Learned estimates of DFT results for real and hypothetical materials (not simulated directly)

formula  space group  theory  r2SCAN band gap without spin-orbit coupling [eV]
PtSeS  C2/m  ML-DFT-r2SCAN  0.83
Li₆NCl₃  P2₁/c  ML-DFT-r2SCAN  3.00